Output of a DFT surrogate for real and hypothetical materials

formula  symmetry  system  theory  result
triclinic K3BaYZrSb4  #1  -  ML-r2SCAN shifted to the HSE06 gap  refractive index at 589 nm 3.43
monoclinic Gd4Al2O9  #14  neutral missing aluminum atom, Al-rich regime  ML-r2SCAN meta-GGA  unrelaxed formation energy 13.1 eV